Surrogate-model predictions

In6S7(100)/NdGaO3(001) / ML-r2SCAN+rVV10 / work of separation: 0.97 J/m²
CsAu(110)/CuGaS2(110) / ML-r2SCAN+rVV10 / work of separation: 0.71 J/m²